Values estimated by a neural network for materials that may not exist (not first-principles results)

Crystal  Space group  Theory  Remark  Estimated bandgap energy [eV]
orthorhombic Er2RhSi3 (erbium rhodium silicide)  C222_1  ML-r2SCAN  4f levels left out  0.00
N24H26HgO4  P-1  ML-HSE06  -  4.36